Estimates, from a fitted model

Columns: ML-estimated hardness [GPa]; ML-estimated polycrystalline shear modulus [GPa]; ML-estimated enthalpy of formation [eV/atom]; ML-estimated volume modulus [gigapascals]; ML-estimated tensile modulus [GPa]
gadolinium thulium aluminum silicide GdTm2Al3Si4 4.65 52 -0.60 87 129
EuRhRbS3 2.10 19.7 -1.39 45.7 51
neodymium samarium tin oxide Nd0.3Sm1.7Sn2O7 11.9 90 -2.89 192 231
titanium nickel oxide Ti3Ni4O7 7.6 68 -2.12 173 184
CHf0.41W0.59 17.0 187 -0.53 325 442
ytterbium oxide YbO4 [#127] 4.69 32.1 -1.89 68 85
Sc2CrNa5Si2 2.39 16.8 -0.24 30.7 41.5
CS 1.09 2.69 0.37 4.15 6.7
Hf0.97Y0.03O1.926 10.3 103 -3.91 196 261
titanium vanadium carbide Ti0.85V0.15C 31.8 195 -0.90 247 466
SrGa4Se7 3.73 20.5 -1.04 40.4 55